{"formula": "LaBP2", "sg": "No. 122", "case": "(110) facet", "xc": "ML-r²SCAN", "work function [eV]": 3.6}
{"formula": "Fe2SiGaSe4", "sg": "No. 121", "case": "(001) facet", "xc": "ML-r²SCAN+rVV10", "work function [eV]": 4.9}